A fitted model's guesses for known or invented materials (not simulated directly):

* SiO2/Ir3Pd interface: ML-r2SCAN (remark: a learned potential made the glass; this method failed a lab check) effective work function (EWF) 4.74 eV